Rough figures, taken from calculations and perturbed at random.

In the approximate HSE06+SOC description of substitutional S on Si site 2 (1 Ge and 3 Si neighbors) in layer 3 of the a-Ti0.50(Si,Ge)0.50/Si0.5Ge0.5 interface (sample 13), the shift of the electron barrier is -0.56 eV.
Q: What is the approximate r2SCAN (VASP, unrelaxed, k points: 4) shift of the electron barrier for a-Ti0.62(Si,Ge)0.38/Si0.5Ge0.5 contact sample no. 4 with S_Ge at film site no. 6 (7 Ti + 2 Si coordination)? A: about -0.1 eV.
With approximate HSE06 (VASP, unrelaxed), the shift of the electron barrier for substitutional Se on Si site 2 (1 Ge and 3 Si neighbors) in layer 3 of the a-Ti0.33(Si,Ge)0.67/Si0.5Ge0.5 interface (sample 4) is about -0.36 eV.
The approximate r2SCAN (Ansatz, on VASP's structure) functional places the shift of the electron barrier for a substitutional sulfur impurity at the Si0.5Ge0.5/amorphous Ti0.62(Si,Ge)0.38 junction (sample 3, atomic plane 3, germanium site 3, adjacent to 1 titanium, 1 germanium and 2 silicon atoms) at -0.49 eV.
The predicted shift of the electron barrier for Ga for Ge in the film (site 10, with 8 Ti and 1 Si as neighbours) at a contact of amorphous Ti0.62(Si,Ge)0.38 on Si0.5Ge0.5, sample 1, using approximate r2SCAN (VASP, relaxed), is -0.13 eV.
The shift of the electron barrier for C for Si in plane 2 (site 4, with 1 Ti and 4 Si as neighbours) at a contact of amorphous Ti0.50Si0.50 on Si, sample 7, according to approximate HSE06+SOC, is -0.02 eV.
The approximate r2SCAN (VASP, unrelaxed) value of the shift of the electron barrier for As for Si in the film (site 8, with 9 Ti as neighbours) at a contact of amorphous Ti0.62(Si,Ge)0.38 on Si0.5Ge0.5, sample 2 is about 0.05 eV.
Within the approximate r2SCAN (VASP, relaxed, force limit: 0.01) approximation, the shift of the electron barrier for As for Ge in the film (site 24, with 7 Ti as neighbours) at a contact of amorphous Ti0.50(Si,Ge)0.50 on Si0.5Ge0.5, wide sample 6 takes the value 0.00 eV.
The approximate r2SCAN (VASP, relaxed) value of the shift of the electron barrier for Ga_Si in the film at the a-Ti0.50Si0.50/Si interface (sample 6, site 1, neighbors: 2 Ti, 4 Si) is -0.05 eV.
In this work, the shift of the electron barrier for S in a void of the film (site 1, with 1 Ti, 3 Ge and 3 Si as neighbours) at a contact of amorphous Ti0.50(Si,Ge)0.50 on Si0.5Ge0.5, wide sample 3 at the approximate r2SCAN (Ansatz, on VASP's structure) level is -0.02 eV.
For In for Si in plane 3 (site 4, with 1 Ti and 4 Si as neighbours) at a contact of amorphous Ti0.50Si0.50 on Si, sample 9, the approximate HSE06+SOC shift of the electron barrier is 0.31 eV.
The approximate HSE06 (Ansatz, unrelaxed) value of the shift of the electron barrier for the Ga-doped a-Ti0.50Si0.50/Si contact (wide-cell sample 3, dopant on Si site 3 in plane 5, with 4 Si neighbors) is 0.5 eV.
